Estimated by a model fitted to DFT

{"formula": "film of Li(110) on Ti-terminated Ti3SiC2(0001)", "xc": "ML-predicted r2SCAN+rVV10", "remark": "this method has passed no lab check, and failed one on pairs that react", "work of separation [J/m^2]": 1.9}
{"formula": "Fm-3m NbC(100)/Pa-3 PdSb2(110)", "xc": "ML-predicted r2SCAN+rVV10", "work of separation [J/m^2]": 1.5}